Machine-learning estimates (not simulated directly)

Ba3NiZn3(20-1) slab in C2/m / ML-r²SCAN / work function Φ 2.2 eV
Fd-3m HfW2(100)/P-3m1 HfS2(0001) stack / ML-r2SCAN+rVV10 with HSE06 band edges (remark: this method failed a lab check) / electron injection barrier 0.2 eV